Rough figures, taken from calculations and perturbed at random

{"formula": "monoclinic HfO2", "sg": "P21/c", "case": "Sc on Hf's site next to Sn on Hf's site", "xc": "approximate HSE06", "ε(−/3−) − Ev [eV]": 5.02}
{"formula": "zirconium(IV) silicate", "sg": "I41/amd, #141", "case": "N substituting for O adjacent to F substituting for O (NO–FO)", "xc": "approximate HSE06", "ε(2+/+) − Ev [eV]": 0.72}